Estimated by a model fitted to DFT

The Co_i-Fe_i pair in polar orthorhombic HfO2 (space group Pca21) was studied in ML-HSE06 (remark: shallow levels aren't counted), where its ε(+3/+2) above the valence band maximum equals 2.65 eV.